Learned estimates of DFT results for materials that may not exist (not simulated directly)

Gd<sub>2</sub>Sn<sub>2</sub>Se<sub>9</sub> (space group P-1)
functional: ML-r2SCAN meta-GGA
shear modulus G: 14.9 GPa